Estimates for ideal, clean interfaces

Q: What does ML-estimated r2SCAN+rVV10 give for Mo(110) on top of Bi2O3(010) (bismite type) (remark: this method failed a lab check: a work of adhesion's change between two substrates)?
A: The work of separation is 1.52 J/m².

Q: What does ML-estimated r2SCAN+rVV10 give for a RuO2(110)/Ag3PS4(010) stack (remark: this method failed a lab check: work of separation)?
A: The work of separation is 0.93 J/m².